# Machine-learning estimates

According to ML-r²SCAN, PtTi₄P₃ in P6̄m2, no. 187 has a formation energy per atom of -1.22 eV atom⁻¹.
According to ML-r²SCAN, MgCuGa₅ in P4/mmm, no. 123 has a formation energy per atom of 0.01 eV atom⁻¹.